Approximate values from a learned model for possibly hypothetical materials (not first-principles results)

[ML-r²SCAN] Co2SrGe (space group Cmcm, No. 63): stiffness matrix element C33 = 119 GPa